Neural-network predictions for materials that may not exist (not simulated directly):

ML-r2SCAN+U run on Na₃FeO₃ (Cc, monoclinic) (remark: without LO-TO splitting) finished: highest-frequency Γ mode without LO–TO splitting = 683 cm^-1
ML-r²SCAN run on PuW₇ (P4/mmm, tetragonal) finished: bulk modulus B = 251 GPa